Estimated by a model fitted to DFT

Formula	Functional	Remark	Work of separation W$_{sep}$ [J/m²]
Dy(10$\bar{1}$1) (P6$_3$/mmc) deposited on MgB$_2$(10$\bar{1}$0) (P6/mmm)	ML-r2SCAN+rVV10	-	4.3
Pm-3m LaPd3(100) on P6/mmm TaB2(10-11)	ML-r2SCAN+rVV10	-	3.2
P6/mmm HfB2(11-20) on R-3c Ga2O3(01-12)	ML-r2SCAN+rVV10	this method failed a lab check: work of separation	2.7
Im-3m Cs(100) on Pm-3n Cr3Si(100)	ML-r2SCAN+rVV10	-	0.8
Ti$_5$Si$_3$(10$\bar{1}$0) (P6$_3$/mcm) deposited on NaHF$_2$(01$\bar{1}$2) (R$\bar{3}$m)	ML-r2SCAN+rVV10	this method failed a lab check: work of separation	1.1
Nd(0001) (P6$_3$/mmc) deposited on PdGa(100) (P2$_1$3)	ML-r2SCAN+rVV10	-	2.7
KI(100) (Fm$\bar{3}$m) deposited on SrSe(100) (Fm$\bar{3}$m)	ML-r2SCAN+rVV10	-	0.2
P213 PtAl(110) on P-3m1 La2O3(01-11)	ML-r2SCAN+rVV10	this method failed a lab check: work of separation	1.6
Ba$_3$SnO(110) (Pm$\bar{3}$m) deposited on LiO(0001) (P6$_3$/mmc)	ML-r2SCAN+rVV10	this method failed a lab check: work of separation	1.2
InGaP$_2$(100) (P$\bar{4}$m2) [zincblende (110)] deposited on BP(110) (F$\bar{4}$3m)	ML-r2SCAN+rVV10	-	1.8
Nb(110) (Im$\bar{3}$m) deposited on Cu$_2$SnS$_3$(010) (Cc)	ML-r2SCAN+rVV10	this method failed a lab check: work of separation	3.3
PdCu$_3$(110) (Pm$\bar{3}$m) deposited on Au(111) (Fm$\bar{3}$m)	ML-r2SCAN+rVV10	-	3